MgLaGaO4 (No. 74) was studied in ML-r2SCAN+U, where its largest phonon band gap equals 15 cm-1.
Within ML-r²SCAN, MgTi6N (No. 2) is found to have a product of resistivity and electron mean free path along the least favourable axis of 38.7 ×10⁻¹⁶ Ω m².
Within ML-r²SCAN, SrNdAlGeO6 (No. 15) is found to have a density-of-states mass of conduction electrons of 0.45 m_e.
Within ML-r2SCAN+rVV10, Sc4Cr7CoAs12 (No. 19) is found to have a cohesion energy calculated with SO coupling of 4.26 eV/atom.
BaNb2GaBiIr2Pt (No. 122) was studied in ML-r²SCAN, where its vibrational free energy at 600 K equals -191 meV atom⁻¹.
Within ML-r²SCAN, PdAuLa (No. 187) is found to have a lowest principal unscreened plasma frequency of 3.50 eV.
Within ML-r2SCAN+rVV10 and r2SCAN, Zn2GaAgTe2S2 (No. 121) is found to have a C66 of 25.5 GPa.
a Sc3In/Ge(110) stack was studied in ML-r2SCAN with HSE06 band edges (remark: this method failed a lab check), where its hole barrier height equals 0.20 eV.